Estimated by a model fitted to DFT

* Pm-3m MgAu(110) on P63mc ZnO(11-20): ML-predicted r²SCAN+rVV10 (remark: this method failed a lab check: work of separation) work of separation per unit area 1.61 J/m²
* Ta3Al2C(110)/lutetium titanate (110) interface: ML-predicted r²SCAN+rVV10 (remark: this method failed a lab check: work of separation) work of separation per unit area 1.88 J/m²